Estimated by a model fitted to DFT

Compound	Theory	Remark	Result
TiS₃(001)/Ba₃As₁₄(010)	ML-predicted r²SCAN+rVV10	-	interface separation energy 0.2 J m-2
Cu(100)/BaF₂(110)	ML-predicted r²SCAN+rVV10	this method failed a lab check: work of separation	interface separation energy 0.4 J m-2
FeSn(0001)/rhombohedral Al₂O₃(011̄2)	ML-predicted r²SCAN+rVV10	this method failed a lab check: work of separation	interface separation energy 1.5 J m-2
ZrC(100)/Hf(101̄1)	ML-predicted r²SCAN+rVV10	-	interface separation energy 3.3 J m-2
Nb(110)/PbTe(111)	ML-predicted r²SCAN+rVV10	this method failed a lab check: work of separation	interface separation energy 2 J m-2
VNi₃(101)/MgH₂(110)	ML-predicted r²SCAN+rVV10	this method failed a lab check: work of separation	interface separation energy 2.8 J m-2
interface between Cd(0001) and WSi-terminated W₅Si₃(110)	ML-predicted r²SCAN+rVV10	this method has passed no lab check, and failed one on pairs that react	work of interfacial separation per unit area 2.3 J m-2
Fd-3m Bi2Ir2O7(100) on P21/m NbSe3(001)	ML-predicted r²SCAN+rVV10	-	interface separation energy 0.7 J m-2
Pmmn TaNi3(001) on P-6m2 MoC(11-20)	ML-predicted r²SCAN+rVV10	-	interface separation energy 4.5 J m-2
NbRuSb(110)/AgInSe₂(101)	ML-predicted r²SCAN+rVV10	-	interface separation energy 1.7 J m-2
ZrS₃(001)/LuNbO₄(010)	ML-predicted r²SCAN+rVV10	-	interface separation energy 0.3 J m-2
LuIr₂(111)/Sr₃Ti₂O₇(001)	ML-predicted r²SCAN+rVV10	this method failed a lab check: work of separation	interface separation energy 1.5 J m-2
Zr₂Ni(110)/SnS(100)	ML-predicted r²SCAN+rVV10	this method failed a lab check: work of separation	interface separation energy 2.4 J m-2
NaF(100)/AcCl₃(101̄0)	ML-predicted r²SCAN+rVV10	-	interface separation energy 0.2 J m-2
Pm-3m YPt3(100) on P42/mnm ZnSb2O6(100)	ML-predicted r²SCAN+rVV10	this method failed a lab check: work of separation	interface separation energy 2.6 J m-2
P6/mmm TiB2(10-11) on Fm-3m Pt(100)	ML-predicted r²SCAN+rVV10	-	interface separation energy 5 J m-2
α-W(100)/NiB(010)	ML-predicted r²SCAN+rVV10	-	interface separation energy 4.2 J m-2
CdTe(110)/Ba₃V₂O₈(011̄2)	ML-predicted r²SCAN+rVV10	-	interface separation energy 0.4 J m-2
CsAuCl₃(112)/BaTe(100)	ML-predicted r²SCAN+rVV10	-	interface separation energy 0.2 J m-2
PbSe(100)/KLaS₂(101̄4)	ML-predicted r²SCAN+rVV10	-	interface separation energy 0.8 J m-2
PrPt₂(110)/CaTiO₃(001)	ML-predicted r²SCAN+rVV10	this method failed a lab check: work of separation	interface separation energy 1.8 J m-2
P6/mmm SrPd5(10-10) on P4/nmm PbBrF(001)	ML-predicted r²SCAN+rVV10	this method failed a lab check: work of separation	interface separation energy 0.8 J m-2
I4/mcm CoSn2(110) on Fm-3m ScB12(111)	ML-predicted r²SCAN+rVV10	-	interface separation energy 2.9 J m-2
Pm-3m HoTl(110) on P63/mmc YCuO2(10-10)	ML-predicted r²SCAN+rVV10	this method failed a lab check: work of separation	interface separation energy 1.5 J m-2